Within ML-HSE06, Ta4NbS8 (space group P63/mmc) is found to have a predicted bandgap energy of 0.00 eV.
Mg4RuS4 (space group #166) was studied in ML-HSE06, where its predicted bandgap energy equals 0.60 eV.
Within ML-HSE06, La2GdFeAg2Ir2 (space group #71) is found to have a predicted bandgap energy of 0.00 eV.
AcSc4Bi3Se9S3 (space group P21) was studied in ML-HSE06, where its predicted bandgap energy equals 1.92 eV.